Estimates from a network trained on simulations for known or invented materials (not simulated directly):

ML-r2SCAN run on Ca4 Mo1 Zn1 [P4/mmm] finished: interband imaginary permittivity ε″ at 1 eV = 30.9
ML-r2SCAN run on C4 Hf12 N9 P3 Zr4 [Pmm2] finished: interband imaginary permittivity ε″ at 1 eV = 30.7
ML-r2SCAN run on B3 Co7 Dy2 [P6/mmm] finished: interband imaginary permittivity ε″ at 1 eV = 49.7
ML-r2SCAN run on Ca2 N1 Sb1 Si1 [P4/mmm] finished: interband imaginary permittivity ε″ at 1 eV = 18.4
ML-r2SCAN run on Au1 Cd1 In1 Pu1 [F-43m] finished: interband imaginary permittivity ε″ at 1 eV = 51.5
ML-r2SCAN run on Sc3GeSe2 [P4/mmm] finished: interband imaginary permittivity ε″ at 1 eV = 5.9
ML-r2SCAN+rVV10 run on Bi4 Co1 [R-3m] finished: interband imaginary permittivity ε″ at 1 eV = 34.9
ML-r2SCAN run on Cu1 In7 Nb7 Ta3 Ti7 [Pm] finished: interband imaginary permittivity ε″ at 1 eV = 40.9
ML-r2SCAN+rVV10 run on ordered Te₂.₅S₂.₅C [C2/m] finished: interband imaginary permittivity ε″ at 1 eV = 8.8
ML-r2SCAN run on Al2 Mg1 Ni4 [I4/mmm] finished: interband imaginary permittivity ε″ at 1 eV = 35.4
ML-r2SCAN+rVV10 run on C2 Re1 Y2 [Pnma] finished: interband imaginary permittivity ε″ at 1 eV = 15.8
ML-r2SCAN run on BaPt4Mg8 [I4/mmm] finished: interband imaginary permittivity ε″ at 1 eV = 34.7
ML-r2SCAN run on Au1 Mg2 Tc8 [Pbca] finished: interband imaginary permittivity ε″ at 1 eV = 58
ML-r2SCAN run on Ca2 Ga1 Ir1 N1 [P4/mmm] finished: interband imaginary permittivity ε″ at 1 eV = 28.0
ML-r2SCAN run on Al15 B1 Co16 [Cmmm] finished: interband imaginary permittivity ε″ at 1 eV = 24.9
ML-r2SCAN run on Ni2 Sr1 Zr2 [I4/mmm] finished: interband imaginary permittivity ε″ at 1 eV = 27.1
ML-r2SCAN run on Rh1 Sc6 Si5 [Cmmm] finished: interband imaginary permittivity ε″ at 1 eV = 34.8
ML-r2SCAN run on Ba2 Cr1 S6 Ti1 [Fm-3m] finished: interband imaginary permittivity ε″ at 1 eV = 3.98
ML-r2SCAN run on Al6 Au16 Mn2 Sr3 [I4/mmm] finished: interband imaginary permittivity ε″ at 1 eV = 44.9
ML-r2SCAN run on Sc3In2Sn4As3 [P-4m2] finished: interband imaginary permittivity ε″ at 1 eV = 34.7
ML-r2SCAN run on Ge2 Nb3 W3 [R32] finished: interband imaginary permittivity ε″ at 1 eV = 41.6
ML-r2SCAN run on Si6 Tb1 Zr6 [P6/mmm] finished: interband imaginary permittivity ε″ at 1 eV = 27.4
ML-r2SCAN run on Rh5 Sb1 [P4/mmm] finished: interband imaginary permittivity ε″ at 1 eV = 66
ML-r2SCAN run on Ca2Au3CuSn4 [Cm] finished: interband imaginary permittivity ε″ at 1 eV = 25.5